# A fitted model's guesses (not calculations)

Within ML-r2SCAN, the amorphous Al₂O₃/Zr₃Ag interface (remark: a learned potential made the glass; this method failed a lab check) is found to have an effective work function of 3.72 eV.
Within ML-r²SCAN+rVV10, Al(001) on NaF(001) (rock salt structure) (remark: this method failed a lab check) is found to have a work of separation of 0.28 J/m².
Within ML-r²SCAN+rVV10, monoclinic CsTaWN₄ in P2₁/c is found to have a predicted band gap of 2.25 eV.
Within ML-r2SCAN, BaCaY2Ni4Mo8Ir4 in P-43m is found to have a shear modulus of 62 GPa.
amorphous Ge₃₂Sb₇Se₄₇Te₁₄ was studied in ML-HSE06 (remark: a learned potential made the glass), where its predicted gap without tail states equals 1.79 eV.
Within ML-r²SCAN+rVV10, MgCl₂(0001) grown on MgB₄(100) (remark: this method failed a lab check) is found to have a work of separation of 0.17 J/m².
Mg5TeSe4 in I-4 was studied in ML-DD-r²SCANH with spin-orbit coupling, where its predicted band gap equals 4.16 eV.
Within ML-r²SCAN with HSE06 band edges, Zr on Pr's site in Pr12SiO20 in I23 (remark: further charges may be stable; 4f levels left out) is found to have a transition level above valence band (+1/0) of 4.62 eV.
Within ML-r²SCAN+rVV10, amorphous Si85Zr15 oxynitride with 21% N (remark: a learned potential made the glass) is found to have a formation energy of -2.58 eV/atom.
An Al dopant on a Sn site in tetragonal Ca₂SnSi₈O₂₀ in I422 was studied in ML-r²SCAN with HSE06 band edges (remark: further charges may be stable), where its transition level above valence band (0/-1) equals 2.11 eV.
Within ML-r²SCAN and r²SCAN+rVV10, K6LaCePu4S12 in C2/m is found to have an electronic permittivity of 4.79.
Within ML-r2SCAN, amorphous Si59La41 oxide (remark: a learned potential made the glass) is found to have a predicted gap with tail states of 4.56 eV.